Surrogate-model predictions

At the ML-predicted r2SCAN+rVV10 level, Cmcm CaAg(010) on F-43m Li2AgSb(110) (remark: this method failed a lab check: work of separation) shows a work of separation (WoS) of 1.13 J/m2.
According to ML-predicted r2SCAN+rVV10, monoclinic Ta$_2$Se$_3$ (10-1) grown on cubic Si (111) (remark: this method failed a lab check: work of separation) has a work of separation (WoS) of 1.15 J/m2.
At the ML-predicted r2SCAN+rVV10 level, P63/mmc AuSn(10-10) on Fm-3m TiN(100) shows a work of separation (WoS) of 0.92 J/m2.
According to ML-predicted r2SCAN+rVV10, tetragonal In$_2$S$_3$ (001) grown on cubic La$_2$Sn$_2$O$_7$ (100) has a work of separation (WoS) of 0.86 J/m2.
At the ML-predicted r2SCAN+rVV10 level, Im-3m V(110) on R-3m RbLuSe2(10-14) (remark: this method failed a lab check: work of separation) shows a work of separation (WoS) of 1.38 J/m2.
According to ML-predicted r2SCAN+rVV10, cubic V (100) grown on orthorhombic PtO$_2$ (010) (remark: this method failed a lab check: work of separation) has a work of separation (WoS) of 7.12 J/m2.
According to ML-predicted r2SCAN+rVV10, R-3c LaCuO3(01-12) on Pm-3m Rb3AuO(100) (remark: this method failed a lab check: work of separation) has a work of separation (WoS) of 1.7 J/m2.
At the ML-predicted r2SCAN+rVV10 level, P6/mmm ScB2(0001) on Im-3m Nb(100) shows a work of separation (WoS) of 6.51 J/m2.
At the ML-predicted r2SCAN+rVV10 level, cubic LaPt$_2$ (110) grown on tetragonal FePt (101) shows a work of separation (WoS) of 2.93 J/m2.
At the ML-predicted r2SCAN+rVV10 level, Im-3m Fe(111) on Fm-3m Pd(110) shows a work of separation (WoS) of 4.02 J/m2.
At the ML-predicted r2SCAN+rVV10 level, cubic Li (110) grown on cubic NaBr (100) (remark: this method failed a lab check: work of separation) shows a work of separation (WoS) of 0.32 J/m2.
According to ML-predicted r2SCAN+rVV10, Sr (111)/MgSiN$_2$ (100) (β-NaFeO2 type) (remark: this method failed its lab check) has an interfacial cleavage energy of 1.64 J/m2.